* amorphous 90.1SiO2·6P2O5·2.2Y2O3·1.6B2O3: ML-r2SCAN+rVV10 (remark: a learned potential made the glass) Young's modulus 63 GPa
* amorphous Si75Al17Ta8 oxide: ML-HSE06 (remark: a learned potential made the glass) predicted gap with tail states 5.4 eV
* Os(0001) on Nb2O5(111) (B-type pentoxide structure): ML-r2SCAN+rVV10 (remark: this method failed a lab check) work of separation 1.4 J/m²
* AlSb (P6₃mc), (11-20) surface plane, from the bulk band edges: ML-HSE06 ionization energy 5.1 eV